Surrogate-model predictions

We ran ML-HSE06 on migration of interstitial H in SrTiO3 (space group I4/mcm) (tetragonal, charge -1) and found that its energy barrier for diffusion (excluding formation) is 0.89 eV. When the F_O-O_i complex in α-Al2O3 is calculated with estimated HSE06, the energy lowering upon pairing, F_O(-1) + O_i(-2) → F_O–O_i(-3) is 1.06 eV. We ran ML-HSE06 on a complex of Sb at a Mg site and a missing O atom in rock-salt MgO and found that its binding energy (positive if they attract) (Sb_Mg(+1) + v_O(0) → Sb_Mg–v_O(+1)) is 1.39 eV. We ran surrogate HSE06 on the Hf_Zr-W_Zr pair in monoclinic ZrO2 (remark: shallow levels aren't counted) and found that its ε(+2/+1) measured down from the conduction band edge is 2.27 eV.